ML-r2SCAN with HSE06 band edges gives InP(001) covered by CuSe<sub>2</sub> (remark: this method failed a lab check) an n-type Schottky barrier height of 0.42 eV. ML-r2SCAN with HSE06 band edges predicts that InAs(001) covered by Cr<sub>3</sub>Ge (remark: this method failed a lab check) has an n-type Schottky barrier height of -0.34 eV. ML-r2SCAN with HSE06 band edges gives 3C-SiC(001) covered by Pt<sub>3</sub>Sn (remark: this method failed a lab check) an n-type Schottky barrier height of 0.73 eV. ML-r2SCAN with HSE06 band edges gives YAu on AlAs(001) (remark: this method failed a lab check) an n-type Schottky barrier height of 0.42 eV. ML-r2SCAN with HSE06 band edges gives β-Ga<sub>2</sub>O<sub>3</sub>(-201) covered by Ti<sub>5</sub>Sn<sub>3</sub> (remark: this method failed a lab check) an n-type Schottky barrier height of -0.22 eV. ML-r2SCAN with HSE06 band edges predicts that SiGe(110) covered by HfAl<sub>3</sub> (remark: this method failed a lab check) has an n-type Schottky barrier height of 0.57 eV. ML-r2SCAN with HSE06 band edges gives Si(001) covered by Sc<sub>5</sub>Si<sub>3</sub>, with interfacial Be (remark: this method failed a lab check) an n-type Schottky barrier height of 0.21 eV. ML-r2SCAN with HSE06 band edges predicts that Si(110) covered by VNi<sub>3</sub>, with interfacial Se (remark: this method failed a lab check) has an n-type Schottky barrier height of 0.41 eV. ML-r2SCAN with HSE06 band edges gives 6H-SiC(000-1) covered by Zr<sub>3</sub>Au (remark: this method failed a lab check) an n-type Schottky barrier height of 0.91 eV. ML-r2SCAN with HSE06 band edges predicts that Si(001) covered by Yb<sub>3</sub>Ge<sub>5</sub>, with interfacial Se (remark: this method failed a lab check) has an n-type Schottky barrier height of 0.19 eV. ML-r2SCAN with HSE06 band edges gives TaMoN on AlN(000-1) (remark: this method failed a lab check) an n-type Schottky barrier height of 2.26 eV. ML-r2SCAN with HSE06 band edges predicts that Ni3Ge on AlGaSb2(001) (remark: this method failed a lab check) has an n-type Schottky barrier height of 0.49 eV. ML-r2SCAN with HSE06 band edges gives Ga<sub>2</sub>AsSb(001) covered by Mg<sub>3</sub>La (remark: this method failed a lab check) an n-type Schottky barrier height of -0.15 eV. ML-r2SCAN with HSE06 band edges gives AlGaAs<sub>2</sub>(001) covered by RuB<sub>2</sub> (remark: this method failed a lab check) an n-type Schottky barrier height of 0.87 eV. ML-r2SCAN with HSE06 band edges gives AlGaN<sub>2</sub>(000-1) covered by Pd<sub>3</sub>P (remark: this method failed a lab check) an n-type Schottky barrier height of 2.58 eV. ML-r2SCAN with HSE06 band edges predicts that β-Ga<sub>2</sub>O<sub>3</sub>(100) covered by ScSi (remark: this method failed a lab check) has an n-type Schottky barrier height of 0.03 eV.